Machine-learning estimates for real and hypothetical materials (not simulated directly).

## Ba3Sc3Ge7 (space group R-3)
ML-DFT-r2SCAN results
RMS Fermi velocity: 2.57 ×10⁵ m/s

## Au₂CuMg₄ (space group R3̄m)
ML-DFT-r2SCAN results
RMS Fermi velocity: 8.9 ×10⁵ m/s

## AlAuCu₂Sc₄ (space group R3̄m)
ML-DFT-r2SCAN results
RMS Fermi velocity: 3.85 ×10⁵ m/s

## NdMgNi4H7 (space group F-43m)
ML-DFT-r2SCAN results
RMS Fermi velocity: 3.14 ×10⁵ m/s

## Pt₆HfMo (space group C2/m)
ML-DFT-r2SCAN results
RMS Fermi velocity: 3.51 ×10⁵ m/s

## Pd₃IrBa₂Sb₄ (space group P4̄m2)
ML-DFT-r2SCAN results
RMS Fermi velocity: 4.88 ×10⁵ m/s

## NbLaGe (space group I4/mmm)
ML-DFT-r2SCAN results
RMS Fermi velocity: 3.78 ×10⁵ m/s

## VCrRhIr (space group Pmmm)
ML-DFT-r2SCAN results
RMS Fermi velocity: 3.77 ×10⁵ m/s

## SiZr₅Ru₄ (space group P4/mmm)
ML-DFT-r2SCAN results
RMS Fermi velocity: 4.59 ×10⁵ m/s

## TiTl₃Sc₃Se₈ (space group R3̄m)
ML-r²SCAN+rVV10 results
RMS Fermi velocity: 2.38 ×10⁵ m/s

## Al₂ScSr₃O₉ (space group P3̄m1)
ML-DFT-r2SCAN results
RMS Fermi velocity: 2.11 ×10⁵ m/s

## La12ZnGe3Ir3Os3 (space group R-3m)
ML-DFT-r2SCAN results
RMS Fermi velocity: 3.03 ×10⁵ m/s

## CdAg4H12 (space group Im-3m)
ML-DFT-r2SCAN results
RMS Fermi velocity: 9.9 ×10⁵ m/s

## CeY₂N (space group R3̄m)
ML-DFT-r2SCAN results
RMS Fermi velocity: 2.22 ×10⁵ m/s

## Ga₃Ru₂ (space group I4/mmm)
ML-DFT-r2SCAN results
RMS Fermi velocity: 6.26 ×10⁵ m/s

## SnPtY₂ (space group Amm2)
ML-DFT-r2SCAN results
RMS Fermi velocity: 4.59 ×10⁵ m/s

## Ru₇Zr₃As₄ (space group C2/m)
ML-DFT-r2SCAN results
RMS Fermi velocity: 2.64 ×10⁵ m/s

## Co8Ni3Pt3Au4 (space group Imma)
ML-DFT-r2SCAN results
RMS Fermi velocity: 4.29 ×10⁵ m/s

## PdSnAl2 (space group Fm-3m)
ML-DFT-r2SCAN results
RMS Fermi velocity: 11.3 ×10⁵ m/s

## Sn₂Co₂Fe (space group Pmmn)
ML-DFT-r2SCAN results
RMS Fermi velocity: 4.04 ×10⁵ m/s

## Ca₃Si₅Bi₂Rh₅ (space group Pc)
ML-DFT-r2SCAN results
RMS Fermi velocity: 4.06 ×10⁵ m/s

## Co₂RhMg₂ (space group Cmmm)
ML-DFT-r2SCAN results
RMS Fermi velocity: 5.40 ×10⁵ m/s

## Y3Rh9Ge3Si2 (space group P-62m)
ML-DFT-r2SCAN results
RMS Fermi velocity: 4.54 ×10⁵ m/s

## V6Cr2Bi5As15 (space group Pm)
ML-DFT-r2SCAN results
RMS Fermi velocity: 2.73 ×10⁵ m/s

## Ca8Ni7Mo16PtN32 (space group P-6m2)
ML-DFT-r2SCAN results
RMS Fermi velocity: 2.42 ×10⁵ m/s

## Mo₃V₈Hf (space group P3m1)
ML-DFT-r2SCAN results
RMS Fermi velocity: 2.90 ×10⁵ m/s

## SnPt₃ (space group Pm3̄m)
ML-DFT-r2SCAN results
RMS Fermi velocity: 2.91 ×10⁵ m/s

## Mo₂Ti₄CN (space group P3̄m1)
ML-DFT-r2SCAN results
RMS Fermi velocity: 3.50 ×10⁵ m/s

## Fr₆OCl₃ (space group R3̄c)
ML-r²SCAN+rVV10 results
RMS Fermi velocity: 1.83 ×10⁵ m/s

## Pb₄Ti₇ZrSr₈ (space group Cmmm)
ML-DFT-r2SCAN results
RMS Fermi velocity: 2.03 ×10⁵ m/s

## Pt₆Co₂Fe₁₀In (space group Fm3̄m)
ML-DFT-r2SCAN results
RMS Fermi velocity: 4.31 ×10⁵ m/s

## Al₃Pd₂Sc (space group P6/mmm)
ML-DFT-r2SCAN results
RMS Fermi velocity: 6.29 ×10⁵ m/s